Approximate values: calculated results with some random noise added.

With the approximate r2SCAN+rVV10 with HSE06 band edges functional, the electron barrier for I4/mmm Y2BiO2(103) on P-3m1 CaCd2As2(0001) (remark: this method failed a lab check: a barrier's change between two metals on one substrate) works out to 0.53 eV.
Note that the approximate DFT-r2SCAN shift of the band offsets (Si0.5Ge0.5 less Si) for C in place of Ge or Si at the interface of Si0.5Ge0.5 on Si(110) (0.6×10¹⁴ per cm²) (remark: the alloy is an ordered stand-in) is about -0.01 eV.
The approximate DFT-HSE06 result for the segregation energy (from the interior of Si0.75Ge0.25) of In substituting for Ge or Si at the Si0.75Ge0.25/Si(001) heterointerface (2D concentration of 1.69×10¹⁴ atoms per cm²) (remark: the alloy is an ordered stand-in) is 0.0 eV.
Using approximate DFT-HSE06, we find that the metastable transition level above valence band (+4/+3) for Cl substituting for O next to Y substituting for Zr in monoclinic ZrO2 (P21/c, no. 14) is about -0.03 eV.
Our approximate DFT-HSE06 estimate of the binding energy (positive if they attract) (C_O(+2) + Ge_Al(+1) → C_O–Ge_Al(+3)) for C substituting for O next to Ge substituting for Al in alpha-Al2O3 (R-3c, no. 167) (remark: C_O–Ge_Al(+3) has rearranged away from the named sites) is about 0.28 eV.
In this work, the segregation energy (from the interior of In0.25Ga0.75As) for Mg in place of Ga or In at the interface of In0.25Ga0.75As on GaAs(001) (0.78×10¹⁴ per cm²) at the approximate DFT-r2SCAN level is about 0.05 eV.
What does approximate DFT-HSE06 give for the shift of the band offsets (AlAs less GaAs) of N in place of As at the interface of AlAs on GaAs(001) (1.56×10¹⁴ per cm²)? about 0.03 eV.
